Estimates for ideal, clean interfaces

| Compound | Theory | Remark | Work of separation W_sep [J/m²] |
|---|---|---|---|
| Pnma SrHfO₃(101)/Amm2 BaTiO₃(100) | ML-predicted r²SCAN+rVV10 | - | 3.09 |
| Pnma Co₂Si(001)/I4/mmm TiAl₃(101) | ML-predicted r²SCAN+rVV10 | - | 4.64 |
| I4/mmm Pr₂O₂Te(101)/Fm3̄m CoO(100) | ML-predicted r²SCAN+rVV10 | - | 0.87 |
| Pm3̄m RbAu(100)/C2/m Al₂O₃(100) | ML-predicted r²SCAN+rVV10 | - | 0.44 |
| Fm3̄m Rh₂P(111)/C2/m Y₂Si₂O₇(110) | ML-predicted r²SCAN+rVV10 | this method failed a lab check: work of separation | 0.98 |
| F-43m NiMnSb(111) on Im-3m Li(110) | ML-predicted r²SCAN+rVV10 | - | 1.92 |
| Pm3̄m SrTiO₃(110)/I4/mmm Th₂N₂Te(103) | ML-predicted r²SCAN+rVV10 | - | 1.43 |
| P6̄2m Pt₂Ge(101̄0)/F4̄3m GaN(110) | ML-predicted r²SCAN+rVV10 | this method failed a lab check: work of separation | 2.16 |
| Fd3̄m LaMg₂(111)/Pm3̄m ZrRu(111) | ML-predicted r²SCAN+rVV10 | - | 3.34 |
| P3̄m1 Ni₂In₃(101̄0)/Fm3̄m Fe₃Si(111) | ML-predicted r²SCAN+rVV10 | - | 3.5 |
| P6/mmm HfB2(0001) on Imm2 Cu2GeTe3(121) | ML-predicted r²SCAN+rVV10 | - | 2.94 |
| Fm3̄m CoSi₂(111)/R3̄m CuAlO₂(112̄0) | ML-predicted r²SCAN+rVV10 | this method failed a lab check: work of separation | 1.2 |
| P2₁/c Co₂Al₉(001)/I4/mmm Sr₃Ti₂O₇(001) | ML-predicted r²SCAN+rVV10 | this method failed a lab check: work of separation | 1.71 |
| Sb(0001)/TaN-terminated tungsten carbide-structured TaN(101̄1) | ML-predicted r²SCAN+rVV10 | this method has passed no lab check, and failed one on pairs that react | 1.47 |
| Nb(110)/C-terminated W₂C(110) | ML-predicted r²SCAN+rVV10 | this method has passed no lab check, and failed one on pairs that react | 4.54 |
| P6/mmm CoSn(101̄0)/Pnnm RuP₂(010) | ML-predicted r²SCAN+rVV10 | this method failed a lab check: work of separation | 3.16 |